## KTa$_2$Ru$_2$O$_8$ [P4$_2$/mmc]
ML-r2SCAN, quasi-harmonic to first order results
mean linear thermal expansion at 300 K by r2SCAN: 5.6 10⁻⁶/K

## antifluorite K$_2$Te (110) contacted by orthorhombic Pt$_2$Ge$_3$ (100)
ML-r2SCAN+rVV10 with HSE06 band edges results
remark: this method failed a lab check
electron barrier: 1.11 eV

## Ca8Ge7PO24 [P-1], (101) surface
ML-r2SCAN results
work function: 4.03 eV

## lithium metathioborate [C2/m]
ML-HSE06 results
electronic permittivity: 3.94

## monolayer GaSe on CuZn(110)
ML-r2SCAN+rVV10 with HSE06 band edges results
remark: this method failed a lab check
electron barrier: 0.97 eV

## Ba$_{0.5}$Pb$_{0.5}$Hf$_{0.25}$Sn$_{0.75}$O$_3$/LaAl$_{0.5}$Y$_{0.5}$O$_3$ heterojunction, (001) orientation, at the in-plane lattice constant of SrTiO$_3$
an ML model of a dielectric-dependent hybrid + SOC results
remark: this method failed a lab check
hole barrier from the first layer into the second: 0.31 eV

## monolayer SnSe/Sn (100)
ML-r2SCAN+rVV10 with HSE06 band edges results
remark: this method failed a lab check
electron barrier: 0.72 eV

## CoPtCrO6 [C2/c]
ML-HSE06 results
predicted band gap: 0.18 eV

## monolayer SnS$_2$/TaC (100)
ML-r2SCAN+rVV10 with HSE06 band edges results
remark: this method failed a lab check
electron barrier: 0.14 eV

## RaSb$_2$Al$_2$O$_7$ [I4/mmm], Al antisite on the Sb site, growth conditions most conducive to defect formation
ML-r2SCAN with HSE06 band edges results
remark: further charges may be stable
formation energy with Fermi level in mid gap: 1.97 eV

## Gd2BaO [R-3m]
ML-r2SCAN results
phonon-limited resistivity at 300 K: 78 μΩ cm

## crystalline Ni$_3$Ti/a-SiO$_2$
ML-r2SCAN results
remark: a learned potential made the glass; this method failed a lab check
effective work function: 4.17 eV

## amorphous As36Ti64
ML-r2SCAN with HSE06's shift results
remark: a learned potential made the glass; this method failed a lab check
predicted Tauc gap: 2.89 eV

## α-SeO$_2$ (100) with a fluorite CaF$_2$ (111) overlayer
ML-r2SCAN+rVV10 with HSE06 band edges results
valence offset (film less substrate): -0.32 eV

## Na$_3$Ca$_2$AmO$_6$ [C2/m], (111) face, from the bulk band edges
ML-r2SCAN results
ionization energy: 3.67 eV

## Sr$_2$LaNbO$_6$ [P2$_1$/c], (11$\bar{1}$) face
ML-r2SCAN results
adsorption energy of H by r2SCAN: 0.48 eV